Estimates, from a fitted model

Columns: ML-estimated Debye temperature [K]; ML-estimated enthalpy of formation [eV per atom]
RuTaGe, 278 -0.46
NaMo$_2$P$_3$O$_{12.98}$S$_{0.02}$, 432 -2.3
Li$_{12}$Sb$_4$Te$_{13}$, 159 -0.72
Fe$_3$S$_8$Ti$_7$, 445 -1.3
Pd3Ge2Te6, 176 -0.30
CeFe8P5, 493 -0.67
PrSi$_3$Zn, 373 -0.46
NiRh$_2$O$_4$, 367 -1.0